Properties predicted by machine learning for possibly hypothetical materials (not first-principles results).

We ran ML-r2SCAN on Y4TiN5 (space group Immm, orthorhombic) and found that its reflectance at the dip minimum is 16.9 %.

We ran ML-r2SCAN on Cu3GeTe4 (space group I-42m, tetragonal) and found that its reflectance at the dip minimum is 25.0 %.

We ran ML-r2SCAN on Pt2IrAl (space group P63/mmc) and found that its reflectance at the dip minimum is 55.2 %.

When V5Cr2Mo16W15F6 (space group Cmc21, orthorhombic) is calculated with ML-r2SCAN, the reflectance at the dip minimum is 52.7 %.

We ran ML-r2SCAN on MgScIr (space group Pnma, orthorhombic) and found that its reflectance at the dip minimum is 49.6 %.

We ran ML-r2SCAN on Ca3Rh12In (space group P4/mmm, tetragonal) and found that its reflectance at the dip minimum is 57.5 %.

We ran ML-r2SCAN on PbAgZn (space group Pnma, orthorhombic) and found that its reflectance at the dip minimum is 65.3 %.

When Co7CuSn5 (space group R32) is calculated with ML-r2SCAN, the reflectance at the dip minimum is 42.2 %.

We ran ML-r2SCAN on Sc2NiAg (space group P4/mmm, tetragonal) and found that its reflectance at the dip minimum is 32.8 %.

We ran ML-r2SCAN on Ba2CrH6 (space group Fm-3m, cubic) and found that its reflectance at the dip minimum is 4.1 %.

We ran ML-r2SCAN on Ba10Sr3Ca6MgPd (space group Amm2, orthorhombic) and found that its reflectance at the dip minimum is 43.6 %.

We ran ML-r2SCAN on Pd7Sb (space group Fm-3m, cubic) and found that its reflectance at the dip minimum is 56.6 %.

When Sc2Ag8Ga (space group C2/m, monoclinic) is calculated with ML-r2SCAN, the reflectance at the dip minimum is 49.8 %.

When Be8AlGe12Ru14Au3 (space group R-3m, rhombohedral) is calculated with ML-r2SCAN, the reflectance at the dip minimum is 41.7 %.

When Mn2TaCu (space group F-43m) is calculated with ML-r2SCAN, the reflectance at the dip minimum is 49.9 %.

When Y2HoGaCo5Si (space group P21/m, monoclinic) is calculated with ML-r2SCAN, the reflectance at the dip minimum is 48.0 %.

When MgZrAl2 (space group P4/mmm, tetragonal) is calculated with ML-r2SCAN, the reflectance at the dip minimum is 46.7 %.

We ran ML-r2SCAN on Th2Sc4Si3Sn3Te3 (space group F-43m) and found that its reflectance at the dip minimum is 42.3 %.

When BaRh2Ir2 (space group I4/mmm, tetragonal) is calculated with ML-r2SCAN, the reflectance at the dip minimum is 54.3 %.

When Zr6Sn2N (space group Fm-3m, cubic) is calculated with ML-r2SCAN, the reflectance at the dip minimum is 44.1 %.

We ran ML-r2SCAN on SrZn4Ge4Au2 (space group I-42m, tetragonal) and found that its reflectance at the dip minimum is 52.1 %.

When Zr4Sc6GeWC5 (space group P63/mmc, hexagonal) is calculated with ML-r2SCAN, the reflectance at the dip minimum is 37.9 %.

We ran ML-r2SCAN on ditungsten trioxide (space group Cmmm, orthorhombic) and found that its reflectance at the dip minimum is 27.9 %.

When Zr2BiS (space group R3m, rhombohedral) is calculated with ML-r²SCAN+rVV10, the reflectance at the dip minimum is 47.3 %.